Learned estimates of DFT results (not first-principles results)

| Crystal | Space group | Functional | Remark | Predicted volume deformation potential of the minimum direct band gap [eV] |
|---|---|---|---|---|
| SnSrBiInO6 | P42/nnm | ML-DFT (r2SCAN) | - | -4.90 |
| C8H12CoKN8 | C2/c | ML-r2SCAN+rVV10 | - | -0.26 |
| AlCl3 | Pm-3m | ML-DFT (r2SCAN) | - | -2.40 |
| Na2ZrTe3 | C2/m | ML-r2SCAN+rVV10 | - | 1.48 |
| BaLa2O4 | P2/m | ML-DFT (r2SCAN) | - | 1.19 |
| AsIO4 | C2/c | ML-DFT (r2SCAN) | - | -0.79 |
| RaF3 | P2 | ML-DFT (r2SCAN) | - | 0.78 |
| B2CN6 | Pa-3 | ML-DFT (r2SCAN) | - | -0.25 |
| Bi2TeO5 | Pnma | ML-DFT (r2SCAN) | - | 2.15 |
| V2S2O11 | R-3m | ML-r2SCAN+rVV10 | - | -1.36 |
| C6H4Br2CuN2 | P21/c | ML-r2SCAN+rVV10 | - | 0.26 |
| DyAlO3 perovskite | - | ML-DFT (r2SCAN) | 4f levels left out | -1.24 |
| Hf(BH4)4 | P-43m | ML-r2SCAN+rVV10 | - | 2.54 |
| BaCdCuO3 | C2/m | ML-DFT (r2SCAN) | - | -0.63 |
| V2WO8 | Cmm2 | ML-r2SCAN+rVV10 | - | 3.03 |
| Mg3Sb2O8 | Pm-3m | ML-DFT (r2SCAN) | - | -7.25 |